# Machine-learning estimates for possibly hypothetical materials (not first-principles results)

crystal, symmetry, theory, remark, result
amorphous Ca0.5Ta0.5O1.5P0.17 on monolayer WS2, -, ML-r2SCAN with hybrid band edges, a learned potential made the glass; this method failed a lab check, electron barrier 2.39 eV
hexagonal Ni4Sc2P3, No. 189, ML-DFT-r2SCAN, -, bulk modulus 174 GPa